Q: What does an ML model of a dielectric-dependent hybrid + spin-orbit coupling give for the interface of Ba0.5Ca0.5SnO3 with silver niobate on SrTiO3(001) (remark: this method failed a lab check)?
A: The electron barrier from the first layer into the second is -0.81 eV.

Q: What does an ML model of a dielectric-dependent hybrid + spin-orbit coupling give for the interface of β-AlIn0.25Ga0.75O3 with β-Al1.5In0.5O3 on β-Ga2O3(−201) (remark: this method failed a lab check)?
A: The hole barrier from the first layer into the second is -0.01 eV.

Task: estimate the ML-r²SCAN+rVV10 with HSE06 band edges result for Fm-3m niobium nitride (100) on top of Fm-3m magnesium selenide (100) (remark: this method failed a lab check).
Answer: electron barrier 0.31 eV

Q: What does ML-r2SCAN give for O12RhSc6 (space group R-3) (at 300 K)?
A: The isotopically pure lattice thermal conductivity is 4.9 W/(m K).

Q: What does ML-r²SCAN+rVV10 give for the Pt3Sn(111)/SnO2-terminated barium stannate (001) interface (remark: this method failed a lab check)?
A: The work of separation is 1.60 J/m².

Q: What does ML-r²SCAN+rVV10 give for monolayer h-BN on Y(0001)?
A: The unrelaxed work of separation is 1.12 J/m².

Q: What does ML-r²SCAN+rVV10 with HSE06 band edges give for cobalt disilicide (110)/bismuth telluride monolayer (remark: this method failed a lab check)?
A: The electron barrier is -0.61 eV.

Task: estimate the ML-r²SCAN with HSE06 band edges result for a film of rhodium silicide on germanium(100) (remark: this method failed a lab check).
Answer: electron barrier 0.64 eV

Q: What does ML-HSE06 give for AuInO3 (space group P2_1/m)?
A: The estimated band gap is 2.58 eV.

Task: estimate the ML-r²SCAN+rVV10 result for a film of Im-3m molybdenum(100) on Fd-3m ZrW2(111) (remark: this method failed a lab check).
Answer: work of separation 6.32 J/m²

Q: What does ML-RPBE give for the (310) surface of HgGeSe (space group Imm2)?
A: The adsorption energy of H by RPBE is 0.45 eV.

Q: What does ML-r2SCAN give for a V_Se⁰ center in magnesium selenate (space group Cmcm) (Se-rich)?
A: The defect formation energy is 6.87 eV.

Task: estimate the ML-r2SCAN result for ZrY on amorphous ZrO2 (remark: a learned potential made the glass; this method failed a lab check).
Answer: effective work function 3.60 eV

Q: What does ML-r²SCAN+D3 give for amorphous As32Ge32S23Se13 (remark: a learned potential made the glass)?
A: The estimated gap without tail states is 1.45 eV.

Task: estimate the ML-r2SCAN result for Sc as a dilute alloying solute in elemental gallium (space group Im-3m).
Answer: heat of solution from its element -1.58 eV

Q: What does an ML model of the study of adsorption in HSE06 (starting from r²SCAN's structures) give for the (113) surface of Y3MgCo2 (space group P4/mmm)?
A: The adsorption energy of H by HSE06 is -0.97 eV.

Q: What does ML-r2SCAN give for a (131) slab of As6Cr5 (space group Cmmm)?
A: The surface energy is 0.99 J/m2.

Task: estimate the ML-r²SCAN+rVV10 result for 2L-PbFe2Se4 (remark: this method failed a lab check).
Answer: work of separation 0.345 J/m²

Q: What does ML-r2SCAN give for a V_O⁰ center in hafnium(IV) carbonate (space group Ima2) (O-rich)?
A: The defect formation energy is 4.03 eV.

Task: estimate the ML-r²SCAN+rVV10 with HSE06 band edges result for the osmium(0001)/SrO-terminated strontium titanate (001) interface.
Answer: electron barrier 1.75 eV

Q: What does ML-r2SCAN give for In17P6SbTi (space group Cmmm)?
A: The energy of formation is -0.12 eV/atom.

Q: What does ML-r²SCAN+rVV10 give for a film of P6_222 niobium disilicide (10-10) on Fm-3m germanium telluride (111) (remark: this method failed a lab check)?
A: The work of separation is 1.78 J/m².

Task: estimate the ML-r2SCAN result for CeAl3Si2 (space group P63/mmc).
Answer: shear modulus 42.2 GPa

Task: estimate the ML-r2SCAN result for the (110) surface of Na3Sc2V3O12 (space group Ia-3d) (from the bulk band edges).
Answer: ionization energy 7.65 eV

Q: What does ML-HSE06 + spin-orbit coupling give for the interface of magnesium selenide with cadmium selenide on In0.75Al0.25As(001) (remark: this method failed a lab check)?
A: The electron barrier from the first layer into the second is -1.30 eV.

Q: What does ML-r²SCAN+rVV10 give for amorphous SiZrWOx (Si:Zr:W = 91:5:4) (remark: a learned potential made the glass)?
A: The formation energy is -2.97 eV/atom.

Q: What does ML-r²SCAN+rVV10 give for P42/nmc HfO2(100) on I-42d CdGeAs2(101) (remark: this method failed a lab check)?
A: The work of separation is 0.76 J/m².

Task: estimate the ML-r²SCAN+rVV10 with HSE06 band edges result for I41/amd ScVO4(101) on I-42m Ag2BaGeS4(110).
Answer: valence offset (film less substrate) -3.35 eV

Q: What does ML-r2SCAN give for Ge0.49S0.26Te0.25 glass (remark: a learned potential made the glass)?
A: The static dielectric constant is 24.8.

Task: estimate the ML-r²SCAN+rVV10 result for Sn0.43Si0.39Ga0.18O1.91 glass (remark: a learned potential made the glass).
Answer: formation energy -2.21 eV/atom

Q: What does ML-r²SCAN+U and HSE06 give for F7ScSn (space group P2_1)?
A: The static permittivity is 7.3.

Q: What does ML-r2SCAN give for a (21-31) slab of Al3Sc2Si (space group R-3m)?
A: The work function is 3.75 eV.